Estimated by a model fitted to DFT

film of Si2N2O(100) [Cmc21] on KrF2(101) [I4/mmm] by ML-r2SCAN+rVV10 -> ideal work of separation (W_sep) 2.76 J/m^2
film of ZrW2(110) [Fd-3m] on AlTaO4(010) [Pbcn] by ML-r2SCAN+rVV10 (remark: this method failed a lab check: work of separation) -> ideal work of separation (W_sep) 2.37 J/m^2
Pnma CaSnO3(001) on Pmc21 InGaN2(100) [wurtzite (11-20)] by ML-r2SCAN+rVV10 -> ideal work of separation (W_sep) 2.08 J/m^2
film of TiRu(110) [Pm-3m] on ThSe2(001) [Pnma] by ML-r2SCAN+rVV10 (remark: this method failed a lab check: work of separation) -> ideal work of separation (W_sep) 2.17 J/m^2
film of HfSiS(001) [P4/nmm] on LaRh(010) [Cmcm] by ML-r2SCAN+rVV10 -> ideal work of separation (W_sep) 1.17 J/m^2
P4/nmm LaSF(101) on I-42d CdSnP2(110) by ML-r2SCAN+rVV10 -> ideal work of separation (W_sep) 0.87 J/m^2
film of AlAs(110) [F-43m] on Rb2TeCl6(110) [Fm-3m] by ML-r2SCAN+rVV10 -> ideal work of separation (W_sep) 0.76 J/m^2
I4/mcm Mo2B(211) on I41/amd Mo2N(100) by ML-r2SCAN+rVV10 -> ideal work of separation (W_sep) 4.2 J/m^2
Pm-3m LaPd3(100) on P-3m1 PdTe2(0001) by ML-r2SCAN+rVV10 -> ideal work of separation (W_sep) 1.95 J/m^2
Fm-3m Pd(110) on Fm-3m Pt(100) by ML-r2SCAN+rVV10 -> ideal work of separation (W_sep) 4.01 J/m^2
Zn(0001) on C-ended Ti3AlC(001) (antiperovskite structure) by ML-r2SCAN+rVV10 (remark: this method has passed no lab check, and failed one on pairs that react) -> separation work 2.24 J/m^2
P-31c Ti6O(0001) on P63/mmc ZrNi3(10-10) by ML-r2SCAN+rVV10 -> ideal work of separation (W_sep) 5.18 J/m^2
film of TiC(100) [Fm-3m] on MgSiAs2(101) [I-42d] by ML-r2SCAN+rVV10 (remark: this method failed a lab check: work of separation) -> ideal work of separation (W_sep) 0.98 J/m^2
I4/mcm Ta2Ni(110) on Pm-3m BaZrO3(100) by ML-r2SCAN+rVV10 (remark: this method failed a lab check: work of separation) -> ideal work of separation (W_sep) 2.8 J/m^2
Mg(0001) deposited on rutile-structured GeO2(110) by ML-r2SCAN+rVV10 (remark: this method failed a lab check: a work of adhesion's change between two substrates) -> separation work 1.74 J/m^2
Pm-3m LaMg(110) on Fm-3m Ba2MgWO6(111) by ML-r2SCAN+rVV10 (remark: this method failed a lab check: work of separation) -> ideal work of separation (W_sep) 1.68 J/m^2
film of ZrRh3(111) [Pm-3m] on Ti3Al(0001) [P63/mmc] by ML-r2SCAN+rVV10 -> ideal work of separation (W_sep) 5.4 J/m^2
film of Pt3Ge(211) [I4/mcm] on LaRu2(111) [Fd-3m] by ML-r2SCAN+rVV10 -> ideal work of separation (W_sep) 3.56 J/m^2
film of HfC(100) [Fm-3m] on CrN(100) [Fm-3m] by ML-r2SCAN+rVV10 (remark: this method failed a lab check: work of separation) -> ideal work of separation (W_sep) 1.49 J/m^2
film of Co2MnGe(110) [Fm-3m] on WC(10-10) [P-6m2] by ML-r2SCAN+rVV10 -> ideal work of separation (W_sep) 4.27 J/m^2
film of GaAs(110) [F-43m] on CoAl2O4(110) [Fd-3m] by ML-r2SCAN+rVV10 -> ideal work of separation (W_sep) 1.29 J/m^2
film of HoTe(100) [Fm-3m] on Ag3PS4(100) [Pmn21] by ML-r2SCAN+rVV10 (remark: this method failed a lab check: work of separation) -> ideal work of separation (W_sep) 1.02 J/m^2
film of Ta3B2(100) [P4/mbm] on Ag3Sn(001) [Pmmn] by ML-r2SCAN+rVV10 -> ideal work of separation (W_sep) 2.56 J/m^2
film of HfW2(100) [Fd-3m] on CsF(100) [Fm-3m] by ML-r2SCAN+rVV10 (remark: this method failed a lab check: work of separation) -> ideal work of separation (W_sep) 1.06 J/m^2